# Values estimated by a neural network for materials that may not exist

With ML-r²SCAN, we obtain for ZrPa2Si6 (C222) an estimated E_g of 0.00 eV. Calculations on Y2ZrO5 (Pnma) with ML-r²SCAN yield a total (electronic + ionic) dielectric constant of 18.7.